Estimated by a model fitted to DFT

Compound  Symmetry  Case  Method  Remark  Result
wurtzite AlN  P63mc  As_N-S_N complex  estimated HSE06  shallow levels aren't counted  location of ε(+2/+1) above the valence band edge 0.98 eV
monoclinic HfO2  P21/c  As on Hf's site next to Ta on Hf's site  surrogate HSE06  -  complex binding energy, As_Hf(-1) + Ta_Hf(+1) → As_Hf–Ta_Hf(0) 0.37 eV
bulk 2H-MoS2  -  nearest-neighbor pair of a vacancy on the Mo site and a Zn_Mo substitution  ML-predicted HSE06  -  reaction energy gain for Zn_Mo(0) + v_Mo(-1) → Zn_Mo–v_Mo(-1) 1.62 eV
BN  P63/mmc  Co migration by the interstitial mechanism, hexagonal, charge 0  ML-predicted r2SCAN  -  migration energy 0.15 eV
4H-SiC  -  Se atom occupying a C site beside S on the C site  ML-HSE06  -  charge-neutral pair binding energy 0.22 eV
monoclinic ZrO2  P21/c  Cl_O-Nb_Zr pair  estimated HSE06  -  association energy for Cl_O(-1) + Nb_Zr(-1) → Cl_O–Nb_Zr(-2) 0.53 eV
rhombohedral YOF  -  Sb interstitial, q = +3  ML-r2SCAN  -  migration barrier 2.07 eV
zinc-blende GaAs  F-43m  complex of Ge on the Ga site and P on the Ga site  ML-predicted HSE06  -  binding energy, neutral complex from neutral partners 0.13 eV
ZnSe  F-43m  Ga(i) carrying total charge -1, zinc-blende  surrogate r2SCAN  -  hopping barrier for long-range diffusion 0.87 eV
alpha-Al2O3  R-3c  Zr-on-Al substitution with one C atom in an interstitial position as its nearest neighbour  surrogate HSE06  -  binding energy (positive if they attract) (Zr_Al(-1) + C_i(-2) → Zr_Al–C_i(-3)) 1.39 eV
α-quartz SiO2  -  I on O's site next to interstitial O  ML-estimated HSE06  shallow levels aren't counted  ε(+3/+2) referenced to the valence band edge 0.01 eV
wurtzite GaN  -  1NN complex of a single Ni interstitial with Sn occupying one Ga site  surrogate HSE06  shallow levels aren't counted  thermodynamic charge transition level (+2/+1) from the valence band 1.21 eV